the Pd(111)/GeSe monolayer junction was studied in ML-r2SCAN+rVV10, where its unrelaxed separation energy per unit area equals 2.3 J m-2.